Approximate values: calculated results with some random noise added.

Question: For N migration by the vacancy mechanism in WSe2 (P63/mmc, bulk 2H, on Se's site, paired with a vacancy of Se, charge -1), what is the highest solute-jump saddle-point energy Esp in approximate DFT-r2SCAN? Answer: about 2.73 eV.
The approximate DFT-HSE06 prediction for the energy change on moving the impurity from the main interface site to the In site in the bulk of In0.5Ga0.5As of Ge substituting for Al, Ga or In at the In0.5Al0.5As/In0.5Ga0.5As(001) interface (1.44 × 10¹⁴ atoms per square centimeter) is about 0.03 eV.
At the approximate DFT-r2SCAN level, the ideal work of separation with unrelaxed surfaces for Ru3Be on a-SiO2 (remark: a learned potential made the glass) is about 0.97 J/m².
Method: approximate r2SCAN+rVV10 with HSE06 band edges; property: conduction band offset ΔEc (positive if lower in the bottom layer); structure: BiBrTe on MoTeSe; value: about -0.2 eV.
The value we adopt for the approximate PBE0 (+2/0) thermodynamic transition level above the valence band edge of the S-Li pair (S_O–Li_Ga) in beta-Ga2O3 (C2/m) is 2.3 eV.
